Machine-learning estimates, not calculations

hafnium(10-11) deposited on titanium carbide (100) was studied in ML-r²SCAN+rVV10, where its work of separation equals 3.86 J/m2.

dysprosium(10-11) deposited on tantalum monoboride (010) was studied in ML-r²SCAN+rVV10, where its work of separation equals 3.88 J/m2.